| formula | functional | remark | energy of formation [eV/atom] |
|---|---|---|---|
| Te57Se24As19 glass | ML-r2SCAN+rVV10 | a learned potential made the glass | 0.1 |